Values estimated by a neural network for materials that may not exist (not calculations).

RuAl2O6 [No. 60] / ML-DFT (r2SCAN) (remark: without LO-TO splitting) / highest-frequency Γ mode without LO–TO splitting 826 cm-1